(011)-oriented Cu3TaTe2S2 surface (space group Cmm2) by ML-DFT-r2SCAN -> valence band maximum below the vacuum level 4.79 eV
orthorhombic CaSnO3(001)/hexagonal MoTe2(0001) heterojunction by ML-r2SCAN+rVV10 with HSE06 band edges -> valence band offset E_v(film) − E_v(substrate) -2.39 eV
V2O5 (space group P-1), (-111) surface, from the bulk band edges by ML-DFT-HSE06 -> valence band maximum below the vacuum level 9.29 eV
amorphous Sn73P27 oxide by ML-r2SCAN+rVV10 (remark: a learned potential made the glass) -> ΔE_f -1.90 eV/atom